Machine-learning estimates, not calculations

1. wurtzite ZnO in P63mc, Na on Zn's site next to Ti on Zn's site: ML-estimated HSE06 pairing energy (isolated defects minus complex) for Na_Zn[−] + Ti_Zn[2+] → (Na_Zn–Ti_Zn)[+] 1.13 eV